Rough figures, taken from calculations and perturbed at random.

As for C on N's site next to O on N's site in wurtzite GaN (P63mc), the transition level ε(0/+1) measured from the VBM with approximate DFT (r2SCAN) comes out at -0.29 eV.
According to approximate hybrid DFT (HSE06), the transition level ε(+1/+2) measured from the VBM for a complex of substitutional selenium and a vacancy in c-silicon (remark: at or just beyond a band edge in HSE06) equals -0.01 eV.
The approximate hybrid DFT (HSE06) result for the binding energy (positive means attraction) for neutral pair from neutral constituents of a complex of a niobium-for-hafnium substitution and a strontium-for-hafnium substitution in m-hafnium oxide (remark: the host may rearrange around Sr_Hf(0)) is 2.45 eV.
Here the grain-boundary segregation free energy ΔG_seg for Rh in hcp Co at 600 K is given by approximate DFT (r2SCAN) as about 0.00 eV.
